Surrogate-model predictions

B_i in fcc Ir was studied in ML-predicted r2SCAN, where its energy barrier for diffusion (excluding formation) equals 1.4 eV.
Within ML-predicted r2SCAN, interstitial As atoms in the +1 charge state in Sc2O3 (Ia-3) (bixbyite) is found to have an energy barrier for diffusion (excluding formation) of 1.26 eV.
Cl migration by the interstitial mechanism in SiC (P63mc) (4H, charge +3) was studied in ML-estimated HSE06, where its migration energy equals 2.23 eV.
Within ML-predicted r2SCAN, the interstitial Cr atom with charge 0 in β-Si3N4 is found to have a long-range migration barrier of 0.43 eV.
Within ML-predicted r2SCAN, interstitial C, q = +4 in rutile GeO2 is found to have a kinetic barrier to long-range diffusion of 1.32 eV.
Ti migration by the vacancy mechanism in Al (Fm-3m) (fcc, on Al's site, paired with a vacancy of Al) was studied in estimated r2SCAN, where its energy barrier for diffusion (excluding formation) equals 1.62 eV.
Within ML-predicted r2SCAN, Br migration by the interstitial mechanism in AlAs (F-43m) (zinc-blende, charge +1) is found to have an activation energy for migration of 1.36 eV.
Within estimated r2SCAN, Ta_i^+1 in wurtzite AlN is found to have a migration energy of 1.77 eV.